1. MgCu₂Zn₁₀ (#69), (111)-oriented surface: ML-DFT-r2SCAN WF 4.26 eV
2. Sc₁₂MgAl₃ (#123), (106)-oriented surface: ML-DFT-r2SCAN WF 3.56 eV